A fitted model's guesses for known or invented materials (not simulated directly).

ML-r2SCAN predicts that the WB$_{2}$–ZnO(0001) interface has an interface energy per unit area of 0.17 J/m². ML-r2SCAN gives the MgAg–CdTe(110) interface an interface energy per unit area of 0.06 J/m². ML-r2SCAN predicts that NiZn on BP(110) has an interface energy per unit area of 1.61 J/m². ML-r2SCAN gives the Co$_{2}$Si–AlGaN$_{2}$(000$\bar{1}$) interface an interface energy per unit area of 2.45 J/m².